Estimates for ideal, clean interfaces

We ran estimated r²SCAN+rVV10 on P213 PtAl(110) on P63/mcm Hf5Si3(10-10) and found that its work of separation is 4.2 J/m². We ran estimated r²SCAN+rVV10 on CuZn(110) on ZnF2(110) (rutile structure) (remark: this method failed a lab check: a work of adhesion's change between two substrates) and found that its work of separation is 0.6 J/m².